Estimates, from a fitted model

ML-estimated Young's modulus [gigapascals]:
ZrPd5 187
Ni0.94Cu0.06 214
Fe2Ge (P63/mmc) 132
Cr5SiB2 379
Nb1.24Mn1.76 212
Ti2Y3 63
AlNb 213
Fe0.98Co0.02 205
Cd4N 63
Al1.1714Zn1.7571Ni2.0495Fe0.022 170
Ti0.1632Zr0.0068Ta0.79V0.04C (Fm-3m) 514
Ta0.92Hf0.08C (Fm-3m) 511
Ti0.97Zr0.03C 453
Hf0.2Zr0.8C0.94 406
Nd3Co3Sb4 119
Ba0.92Ni4Sb6.39Sn5.61 115